ML estimates.

Formula	Space group	Functional	Result
ZrC(100) (Fm-3m) deposited on TaNi3(010) (Pmmn)	-	ML-r²SCAN+rVV10	work function difference (ZrC minus TaNi3) -0.64 eV
Pd5BiGa	P4/mmm, #123	ML-r²SCAN	imaginary part of the interband dielectric function at 3 eV 10.9